formula; space group; functional; result
triclinic Zr3TeO8; P-1, triclinic; ML-DFT-LDA; electronic permittivity 5.1
tetragonal K2Tl2IBrO; I4/mmm, tetragonal; ML-r2SCAN and r2SCAN+rVV10; electronic permittivity 4.1
Mg2Sc2Te5; Cm; ML-r²SCAN; electronic permittivity 9
In4As4O11S; P-1; ML-r²SCAN; electronic permittivity 4.2
hexagonal La3MnScS7 (lanthanum manganese scandium sulfide); P6_3, hexagonal; ML-r2SCAN and HSE06; electronic permittivity 6.4
orthorhombic GdScNbRhO6; Pnma, orthorhombic; ML-r2SCAN+U and HSE06; electronic permittivity 5.9
hexagonal RaThO3 (radium thorium oxide); P6_3/mmc, hexagonal; ML-r²SCAN; electronic permittivity by r2SCAN 4.1
orthorhombic Na3Pa3As4Se6O9; Pnma, orthorhombic; ML-HSE; electronic permittivity 5.0